# Surrogate-model predictions for possibly hypothetical materials (not first-principles results)

## Hg7Cd8RuTe8S8 (space group P1)
ML-r²SCAN+rVV10 results
bulk modulus B0: 50 GPa